Machine-learning estimates, not calculations

A complex of a substitutional selenium atom and a vanadium interstitial defect in Si was studied in ML-HSE06 hybrid DFT, where its binding energy (positive if they attract) (between neutral defects) equals 1.23 eV.
Within surrogate HSE06, an empty Si lattice site and a single Pd atom replacing Ge side by side in zinc-blende SiGe (an ordered alloy) is found to have an energy lowering upon pairing, Pd_Ge(0) + v_Si(-1) → Pd_Ge–v_Si(-1) of 1.75 eV.
The Fe_Zn-Na_i complex in zinc-blende ZnS (space group F-43m) was studied in estimated HSE06, where its Fermi-level-dependent binding energy at the conduction band's bottom equals 0.67 eV.
Within ML-predicted HSE06, the Li_Hf-Y_Hf pair in Hf0.5Zr0.5O2 in hafnia's polar orthorhombic form, with Hf and Zr in alternate (001) planes is found to have a binding energy (Fermi level at mid-gap) of -0.36 eV.
A complex of Ga replacing a P atom and substitutional Ta on the In sublattice in zinc-blende InP was studied in ML-predicted HSE06, where its binding energy with the Fermi level at the valence band's top equals -0.08 eV.
Mo on Ga's site next to Ta on Ga's site in In0.5Ga0.5As, with In and Ga in alternate (001) planes (the real alloy is mostly random) was studied in ML-estimated HSE06, where its binding energy when E_F lies at the conduction band's bottom equals 0.25 eV.
Be at a site normally held by In paired with a single F interstitial at nearest-neighbour distance in bixbyite In2O3 (space group Ia-3) was studied in surrogate HSE06, where its binding energy (positive if they attract) (between neutral defects) equals 0.97 eV.
The Ta_Ce-W_Ce complex in fluorite CeO2 was studied in ML-HSE06, where its binding energy (positive if they attract) (Ta_Ce(0) + W_Ce(-1) → Ta_Ce–W_Ce(-1)) equals 0.46 eV.
Ba on Hf's site next to La on Hf's site in monoclinic HfO2 was studied in estimated HSE06, where its binding energy associated with Ba_Hf(0) + La_Hf(0) → Ba_Hf–La_Hf(0) equals 0.7 eV.
Hf on Sn's site next to Sb on Sn's site in rutile SnO2 (space group P42/mnm) was studied in surrogate HSE06, where its binding energy (positive if they attract) (between neutral defects) equals 0.07 eV.
The Al_Ga-Sr_Ga complex in β-Ga2O3 was studied in surrogate HSE06, where its binding energy (positive if they attract) (Fermi level at mid-gap) equals 0.06 eV.
Within ML-predicted HSE06, the C_Te-Ga_Cd complex in cubic CdTe is found to have a neutral binding energy of 1.37 eV.